These calculated values have been blurred a little, so none is exact

Compound & Space group & System & Theory & Remark & Result \\
\hline
alpha-Al$_2$O$_3$ & R$\bar{3}$c & $\mathrm{H_{i}}$-$\mathrm{H_{i}}$ pair & approximate DFT-HSE06 & - & E(0/2−) - E$_{VBM}$ 7.04 eV \\
ferroelectric orthorhombic HfO$_2$ & - & $\mathrm{C_{O}}$-$\mathrm{C_{O}}$ pair & approximate DFT-HSE06 & the host may rearrange around C_O–C_O(+8); C_O–C_O(+8) may not be converged; the host may rearrange around C_O–C_O(+6); C_O–C_O(+6) may not be converged; a level of C_O–C_O may be missing & E$_{CBM}$ - E(8+/6+) 4.08 eV \\